ML-r²SCAN gives Be3Se4Zn(0001) surface [No. 160] an ionisation energy of 5.7 eV. ML-r²SCAN gives Ge12Hf11O48Pb(100) surface [No. 5] an ionisation energy of 7.6 eV. ML-r²SCAN+D4 gives GaS6Sm3(021) surface [No. 58] (remark: 4f levels left out) an ionisation energy of 5.8 eV. ML-r²SCAN predicts that Ag2O7V2(40-3) surface [No. 12] has an ionisation energy of 7.2 eV. ML-r²SCAN+rVV10 predicts that InLaS3SeSr(010) surface [No. 26] has an ionisation energy of 6.1 eV. ML-r²SCAN gives O7Si3Tl2(100) surface [No. 36] an ionisation energy of 6.0 eV. ML-r²SCAN gives the (010) surface of ZnAl2(SeO3)4 [Pc] an ionisation energy of 7.1 eV. ML-r²SCAN+rVV10 predicts that AlHO2(010) surface [No. 36] has an ionisation energy of 5.7 eV. ML-r²SCAN gives As2CaSi(110) surface [No. 122] an ionisation energy of 4.5 eV. ML-r²SCAN gives the (010) surface of GeCrMn2O8 [Imm2] an ionisation energy of 7.1 eV. ML-r²SCAN gives NdO6Sc2Y(001) surface [No. 119] (remark: 4f levels left out) an ionisation energy of 5.4 eV. ML-r²SCAN predicts that the (103) surface of C24H23NO5S [P1] has an ionisation energy of 5.5 eV.